Estimated by a model fitted to DFT

estimated DFT-HSE06 predicts that Ca on Sn's site next to Mg on Sn's site in rutile SnO2 in P42/mnm has an association energy (positive = bound) for Ca_{Sn}′′ + Mg_{Sn}′′ -> (Ca_{Sn}–Mg_{Sn})′′′′ of -1.62 eV.